Estimated by a model fitted to DFT

Compound; Functional; Remark; Ideal work of separation (W_sep) [J/m²]
Pnma ZrPtGe(001) on Pm-3m PbTiO3(100); estimated r2SCAN+rVV10; this method failed a lab check: work of separation; 1.63
Fm-3m YB12(110) on I4/mcm Nb5Ge3(110); estimated r2SCAN+rVV10; -; 4.9
cubic Laves phase ZrW2(111) on trigonal Mg4Ta2O9(0001); estimated r2SCAN+rVV10; this method failed a lab check: work of separation; 2.5
fcc Cu(111) on α-V3S(100); estimated r2SCAN+rVV10; -; 2.9
orthorhombic RuB2(100) on cubic ZnSe(111)B; estimated r2SCAN+rVV10; this method failed a lab check: work of separation; 1.33
hexagonal Cr2AlC(0001) on α-Ti3AlC2(0001); estimated r2SCAN+rVV10; -; 5.24
orthorhombic W2C(111) on orthorhombic Ba2ZnSb2(010); estimated r2SCAN+rVV10; this method failed a lab check: work of separation; 1.67
rhombohedral Bi(01-12) on orthorhombic CrB(111); estimated r2SCAN+rVV10; -; 1.8
P63/mmc Tl(0001) on R-3m CdCl2(0001); estimated r2SCAN+rVV10; this method failed a lab check: work of separation; 0.31
monoclinic NdSe2(100) on cubic SrZrO3(100); estimated r2SCAN+rVV10; -; 1.09
tetragonal Ir3Si(101) on orthorhombic BaI2(001); estimated r2SCAN+rVV10; this method failed a lab check: work of separation; 0.93
monoclinic Ni3Sn4(100) on D03 Fe3Al(100); estimated r2SCAN+rVV10; -; 3.88